# Surrogate-model predictions for materials that may not exist

ML-DFT-r2SCAN predicts that glassy Si<sub>0.7</sub>Y<sub>0.3</sub>O<sub>1.37</sub>N<sub>0.32</sub> (remark: a learned potential made the glass) has a DC dielectric constant of 9.0.
ML-RPBE gives the (321) surface of Th2Sc4O7 (Im-3m) an energy of chlorine adsorption with the revised Perdew–Burke–Ernzerhof (RPBE) functional of -2.90 eV.